Neural-network predictions for materials that may not exist (not simulated directly):

ML-r2SCAN predicts that Y6Sc18GaSi3Ge4 in P1 has an elastic modulus c$_{44}$ of 46 GPa. ML-r2SCAN predicts that AsIn$_2$Zn in P4/mmm, no. 123 has an elastic modulus c$_{44}$ of 15 GPa. ML-r2SCAN gives CoGa$_4$Rh$_5$ in P4/mmm, no. 123 an elastic modulus c$_{44}$ of 98 GPa. ML-r2SCAN gives GaInLaPd$_4$Y in P-3m1, no. 164 an elastic modulus c$_{44}$ of 28 GPa. ML-r2SCAN gives Cu$_3$Fe$_8$Ni$_4$Rh$_6$ in C2/m, no. 12 an elastic modulus c$_{44}$ of 107 GPa. ML-r2SCAN predicts that EuHg$_2$ in P6/mmm, no. 191 has an elastic modulus c$_{44}$ of 16 GPa. ML-r2SCAN gives F$_7$FeKMg in P2$_1$/c, no. 14 an elastic modulus c$_{44}$ of 26 GPa. ML-r²SCAN+U gives N$_6$NiO$_{24}$Ti$_3$V$_2$ in R3, no. 146 an elastic modulus c$_{44}$ of 33 GPa. ML-r²SCAN+rVV10 gives Br$_{15}$ErLa$_3$Na$_3$ in R-3, no. 148 an elastic modulus c$_{44}$ of 10 GPa. ML-r²SCAN+rVV10 gives PSiTb$_4$Te$_2$ in P2/m, no. 10 an elastic modulus c$_{44}$ of 64 GPa. ML-r²SCAN+U+rVV10 gives F$_2$MgO$_6$S$_2$ in P-3, no. 147 an elastic modulus c$_{44}$ of 15 GPa. ML-r²SCAN+U predicts that F$_{19}$Fe$_{10}$Sn in Amm2, no. 38 has an elastic modulus c$_{44}$ of 18 GPa. ML-r2SCAN gives Ca2GaSn2 in C2/m an elastic modulus c$_{44}$ of 21 GPa. ML-r2SCAN predicts that C$_4$MnSc$_3$ in Immm, no. 71 has an elastic modulus c$_{44}$ of 133 GPa. ML-r2SCAN predicts that MoNbRh in P4/nmm, no. 129 has an elastic modulus c$_{44}$ of 90 GPa. ML-r2SCAN gives Al$_2$La$_2$O$_3$Se$_3$ in P2$_1$/m, no. 11 an elastic modulus c$_{44}$ of 35 GPa. ML-r2SCAN predicts that SrZn11CrAu4 in I4/mmm has an elastic modulus c$_{44}$ of 35 GPa. ML-r²SCAN+U predicts that CuFe2V3O12 in P-1 has an elastic modulus c$_{44}$ of 35 GPa. ML-r2SCAN predicts that Hf$_2$MnPt in P4/mmm, no. 123 has an elastic modulus c$_{44}$ of 66 GPa. ML-r2SCAN gives Ca2ZrHfO6 in R3 an elastic modulus c$_{44}$ of 81 GPa. ML-r²SCAN+rVV10 predicts that CeSr$_5$Te$_6$ in C2/m, no. 12 has an elastic modulus c$_{44}$ of 33 GPa. ML-r2SCAN gives Pd$_9$Ta$_2$Te in P4/mmm, no. 123 an elastic modulus c$_{44}$ of 70 GPa. ML-r2SCAN predicts that Mg2Zn3Sn5 in P-6m2 has an elastic modulus c$_{44}$ of 10 GPa. ML-r²SCAN+rVV10 gives C$_4$H$_{10}$Br$_2$FeN$_2$ in C2/c, no. 15 an elastic modulus c$_{44}$ of 9 GPa. ML-r2SCAN gives CaPtZn2Si in Imm2 an elastic modulus c$_{44}$ of 36 GPa. ML-r2SCAN gives La$_9$P$_{20}$Sr$_6$Ti$_2$Zr$_3$ in Cmmm, no. 65 an elastic modulus c$_{44}$ of 38 GPa. ML-r²SCAN+U+rVV10 gives Fe$_4$Mo$_5$Na$_9$O$_{28}$P in P1, no. 1 an elastic modulus c$_{44}$ of 27 GPa. ML-r2SCAN gives Ca$_2$Cu$_2$Ge$_3$O$_{13}$Se in Pnma, no. 62 an elastic modulus c$_{44}$ of 53 GPa. ML-r2SCAN gives CaZnSe2 in Pnma an elastic modulus c$_{44}$ of 20 GPa. ML-r2SCAN gives DyMoN$_3$Zr$_4$ in Pm, no. 6 an elastic modulus c$_{44}$ of 102 GPa. ML-r²SCAN+U gives FeN$_4$NaO$_{12}$ in C2/c, no. 15 an elastic modulus c$_{44}$ of 9 GPa. ML-r2SCAN gives Y3PdAg2Tb3 in P-62m, hexagonal an elastic modulus c$_{44}$ of 19 GPa.